Machine-learning estimates, not calculations

## SiC (silicon carbide) (F-43m, No. 216), vanadium diffusing interstitially, 3C, +4 charge state
surrogate DFT-HSE06 results
migration barrier: 2.9 eV

## GaP (F-43m), F migration by the interstitial mechanism, zinc-blende, charge +1
surrogate DFT-HSE06 results
migration barrier: 1.89 eV

## Al$_2$O$_3$ (alumina) (C2/m, No. 12), oxygen-vacancy-assisted migration of oxygen-site arsenic, θ-phase, +1 charge state
surrogate DFT-r2SCAN results
migration barrier: 3.33 eV

## HfO$_2$ (hafnium oxide) (Pca2$_1$, No. 29), silver diffusing interstitially, polar orthorhombic, +2 charge state
ML-predicted DFT-r2SCAN results
migration barrier: 1.69 eV